Estimates for ideal, clean interfaces

When VIr₃ (100)/Rb₂PtS₂ (001) is calculated with estimated r²SCAN+rVV10 (remark: this method failed a lab check: work of separation), the work of separation is 0.64 J/m².

We ran estimated r²SCAN+rVV10 on Rh (100)/InBi (001) and found that its work of separation is 2.85 J/m².

When TaO₂ (100)/Ca₃Ti₂O₇ (110) is calculated with estimated r²SCAN+rVV10 (remark: this method failed a lab check: work of separation), the work of separation is 1.16 J/m².

We ran estimated r²SCAN+rVV10 on Ti₈Se₃ (201̄)/Ni₂In₃ (011̄1) and found that its work of separation is 3.26 J/m².